Estimated by a model fitted to DFT

When N on the O sublattice adjacent to the O monovacancy in monoclinic HfO2 is calculated with ML-HSE06, the neutral binding energy is 2.88 eV.

We ran surrogate HSE06 on one In atom in place of a host Al atom with a single Ge atom replacing Al as its nearest neighbour in wurtzite AlN (space group P63mc) and found that its pair binding energy (Ge_Al(-1) + In_Al(0) → Ge_Al–In_Al(-1)) is 0.17 eV.

We ran ML-estimated r2SCAN on migration of interstitial strontium in Si (space group Fd-3m) (diamond-cubic, charge +2) and found that its long-range migration barrier is 1.66 eV.

We ran surrogate HSE06 on the first-neighbour pair formed by Ti substituting for Si and an interstitial C atom in 4H-SiC (space group P63mc) and found that its neutral-state association energy is 1.17 eV.

When substitutional Nb on the B sublattice next to a F atom at an interstitial site in cubic BAs (space group F-43m) is calculated with ML-predicted HSE06, the binding energy when E_F lies at the valence band's top is 0.68 eV.

We ran estimated HSE06 on a Ga_N substitution paired with a K_Ga substitution in wurtzite GaN (space group P63mc) and found that its energy gain upon Ga_N(+4) + K_Ga(0) → Ga_N–K_Ga(+4) is 5.04 eV.

We ran surrogate HSE06 on migration of interstitial molybdenum in BeO (space group P63mc) (wurtzite, charge +3) and found that its hopping barrier for long-range diffusion is 2.46 eV.

When the N_O-Zn_Zr pair in baddeleyite (ZrO2) is calculated with estimated HSE06 (remark: shallow levels aren't counted), the ε(+1/0) − E_V is 2.44 eV.

We ran ML-estimated r2SCAN on Sb migration by the interstitial mechanism in ZnSe (space group F-43m) (zinc-blende, charge 0) and found that its activation energy for migration is 0.66 eV.

We ran surrogate r2SCAN on Cr(i) [+3] in YOF (space group R-3m) (rhombohedral) and found that its kinetic barrier to long-range diffusion is 2.16 eV.

When an extra C atom between lattice sites and the Ta_Ge substitutional defect on neighbouring sites in rutile GeO2 is calculated with surrogate HSE06, the binding energy (positive if they attract) (between neutral defects) is 0.74 eV.

We ran estimated HSE06 on the Sc_Hf-K_i complex in HfZrO4 (space group Pc) (an ordered alloy) and found that its neutral-state association energy is 5.12 eV.

We ran ML-predicted HSE06 on a complex of F in place of one O atom and Sc at a La site in rhombohedral LaAlO3 (space group R-3c) and found that its binding energy (positive if they attract) (between neutral defects) is 0.16 eV.

When substitutional C on the In site adjacent to a single Sn atom replacing In in bixbyite In2O3 (space group Ia-3) is calculated with ML-estimated HSE06, the equilibrium binding energy at the conduction band's bottom is 0.16 eV.

We ran ML-HSE06 on a complex of a single Ga atom replacing As and the C-on-As substitution at nearest-neighbour separation in zinc-blende GaAs and found that its binding energy (positive if they attract) (Fermi level at the valence band's top) is 0.48 eV.

We ran surrogate HSE06 on the Al_Ga-Sr_In complex in InGaZnO4 (space group P2/m) (an ordered alloy) and found that its charge-neutral pair binding energy is 0.02 eV.

When a S atom occupying a N site paired with Ta replacing a B atom in bulk hexagonal BN is calculated with estimated HSE06 (remark: shallow levels aren't counted), the location of ε(+1/0) above the valence band edge is 3.72 eV.

When a Lu_Ce substitution next to Lu on the Ce site in ceria (CeO2) is calculated with ML-estimated HSE06 (remark: shallow levels aren't counted), the ε(0/-2) measured down from the conduction band edge is 2.43 eV.

We ran surrogate HSE06 on C at an O site next to Ga on the Zn site in wurtzite ZnO (remark: shallow levels aren't counted) and found that its E(+3/+1) − E_VBM is 0.22 eV.

We ran ML-predicted HSE06 on F occupying one C site as a nearest neighbour of substitutional B on the C site in diamond and found that its binding energy (attraction positive) for B_C(-1) + F_C(0) → B_C–F_C(-1) is 1.95 eV.

When Zn on the In sublattice directly beside the As_In substitutional defect in zinc-blende InP is calculated with ML-predicted HSE06, the binding energy (positive if they attract) (between neutral defects) is 1.24 eV.

When interstitially diffusing Ta in charge state 0 in β-Si3N4 is calculated with ML-estimated r2SCAN, the long-range migration barrier is 1.05 eV.

We ran ML-estimated HSE06 on a single P atom replacing F directly beside O at a site normally held by F in fluorite CaF2 (remark: shallow levels aren't counted) and found that its ε(+1/0) referenced to the valence band edge is 4.62 eV.

When substitutional W on the Zr site and substitutional Fe on the Zr site on neighbouring sites in zircon, ZrSiO4 is calculated with estimated HSE06 (remark: shallow levels aren't counted), the +3/+2 level relative to the VBM is 0.13 eV.